A fitted model's guesses for possibly hypothetical materials

When the MgTe₀.₂₅S₀.₇₅/In₀.₅Ga₀.₅As₀.₆₈₇₅P₀.₃₁₂₅ interface, coherently strained to (001)-oriented InP is calculated with ML-HSE06+SOC (remark: this method failed a lab check), the VBO (MgS₀.₇₅Te₀.₂₅ − In₀.₅Ga₀.₅As₀.₆₈₇₅P₀.₃₁₂₅) is -1.1 eV.
When the SrSnO₃/NaTaO₃ interface, coherently strained to (001)-oriented SrTiO₃ is calculated with an ML model of a dielectric-dependent hybrid+SOC (remark: this method failed a lab check), the CBO (NaTaO₃ − SrSnO₃) is 0.0 eV.